Estimated by a model fitted to DFT

Zr2Ni(211)/NbSb2(001) by ML-r2SCAN+rVV10 → ideal work of separation (W_sep) 3.2 J m-2
I4/mmm Dy2O2Te(103) on R-3m Ca2PI(0001) by ML-r2SCAN+rVV10 → ideal work of separation (W_sep) 0.2 J m-2
Hf2Si(101)/ScGe(111) by ML-r2SCAN+rVV10 → ideal work of separation (W_sep) 3.4 J m-2
Pd7Se4(010)/ZnSe2(110) by ML-r2SCAN+rVV10 (remark: this method failed a lab check: work of separation) → ideal work of separation (W_sep) 1.5 J m-2
CrSb(10-10)/HfN(100) by ML-r2SCAN+rVV10 → ideal work of separation (W_sep) 1.3 J m-2
Ag(111)/YH2(111) by ML-r2SCAN+rVV10 → ideal work of separation (W_sep) 1.6 J m-2
CoSi2(110)/K2O(111) by ML-r2SCAN+rVV10 (remark: this method failed a lab check: work of separation) → ideal work of separation (W_sep) 0.7 J m-2
RuAl(110)/Ba2In2O5(100) by ML-r2SCAN+rVV10 (remark: this method failed a lab check: work of separation) → ideal work of separation (W_sep) 2.3 J m-2
Mo3B2(110)/CoSi(100) by ML-r2SCAN+rVV10 → ideal work of separation (W_sep) 4.7 J m-2
W(110) on top of Ti-terminated CaTiO3(010) (orthorhombic perovskite type) by ML-r2SCAN+rVV10 (remark: this method failed a lab check: a work of adhesion's change between two substrates) → separation work 2.7 J m-2
Sc(0001) on WSi-ended W5Si3(110) (W5Si3 structure) by ML-r2SCAN+rVV10 (remark: this method has passed no lab check, and failed one on pairs that react) → separation work 4 J m-2
Fm-3m TiN(100) on P-3m1 Sc2C(10-10) by ML-r2SCAN+rVV10 → ideal work of separation (W_sep) 1.6 J m-2
ScRh3(110)/Ti3B4(001) by ML-r2SCAN+rVV10 → ideal work of separation (W_sep) 5.1 J m-2
ScRh3(100)/Hf5Ge3(10-10) by ML-r2SCAN+rVV10 → ideal work of separation (W_sep) 5.6 J m-2
P42/mnm RuO2(100) on Pnma SnSe(100) by ML-r2SCAN+rVV10 (remark: this method failed a lab check: work of separation) → ideal work of separation (W_sep) 0.9 J m-2
NbIr3(110)/HoRh(110) by ML-r2SCAN+rVV10 → ideal work of separation (W_sep) 4.3 J m-2